Surrogate-model predictions for possibly hypothetical materials (not calculations):

[ML-r2SCAN+D3] a-AsSeS (atomic ratio As:Se:S = 29:47:24) (remark: a learned potential made the glass): formation energy per atom = 0.0 eV/atom
[ML-r2SCAN+D3] amorphous Ge42As26S32 (remark: a learned potential made the glass): formation energy per atom = 0.0 eV/atom